{"formula": "Sc₁₃Si₂As₃P₆", "sg": "R3̄m, no. 166", "xc": "ML-r²SCAN", "density of states at the Fermi energy [per eV per atom]": 0.340}
{"formula": "GaSn₂Ca₆", "sg": "P6̄2m, no. 189", "xc": "ML-r²SCAN", "stiffness coefficient c13 [GPa]": 22}
{"formula": "Ba₂₂Fe₃SiOs", "sg": "P3̄1m, no. 162", "xc": "ML-r²SCAN", "calculated density [g/cm^3]": 3.86}
{"formula": "MgZn3S4", "sg": "Pmc21", "xc": "ML-r2SCAN+rVV10", "atomization energy per atom [eV atom⁻¹]": 3.54}